Estimated by a model fitted to DFT

We ran ML-HSE06 on a complex of a boron substitutional on gallium and the iron interstitial in wurtzite GaN (space group P6₃mc) and found that its E_bind for B_Ga⁰ + Feᵢ¹⁺ ⇌ (B_Ga-Feᵢ)¹⁺ (energy released on pairing) is 0.83 eV.
We ran ML-predicted HSE06 on a complex of a silicon-on-carbon antisite defect and the copper interstitial in 4H-SiC (space group P6₃mc) and found that its E_bind for Si_C⁰ + Cuᵢ¹⁻ ⇌ (Si_C-Cuᵢ)¹⁻ (energy released on pairing) is 0.47 eV.
We ran ML-estimated HSE06 on a complex of a tungsten substitutional on germanium and the hydrogen interstitial in rutile GeO₂ and found that its E_bind for W_Ge²⁺ + Hᵢ¹⁺ ⇌ (W_Ge-Hᵢ)³⁺ (energy released on pairing) is -0.6 eV.
We ran ML-HSE06 on Ca migration by the interstitial mechanism in MoS2 (space group P63/mmc) (bulk 2H, charge +2) and found that its migration barrier is 1.28 eV.